Learned estimates of DFT results for materials that may not exist (not simulated directly):

[ML-DFT-r2SCAN] erbium hafnium boride ErHfB in P4/nmm, no. 129, (001) slab: work function = 3.22 eV
[ML-r2SCAN with HSE06 band edges] VIr contact on InAlAs2 (001) (remark: this method failed a lab check): electron injection barrier = 0.59 eV
[ML-r2SCAN+U] SrTiV2O8 in C2/m (remark: without LO-TO splitting): maximum zone-center phonon frequency (no LO-TO splitting) = 981 1/cm
[ML-DFT-r2SCAN] intermetallic Ni2Pt6Cu in P42/mnm, no. 136: plasma energy = 4.91 eV